Surrogate-model predictions

estimated HSE06 run on monoclinic HfO2, C_O-Fe_i pair (remark: shallow levels aren't counted) finished: thermodynamic charge transition level (0/-1) from the valence band = 3.57 eV
ML-estimated HSE06 run on sinoite (Si2N2O), Sc on Si's site next to interstitial N (remark: shallow levels aren't counted) finished: E(+1/0) − E_VBM = 1.08 eV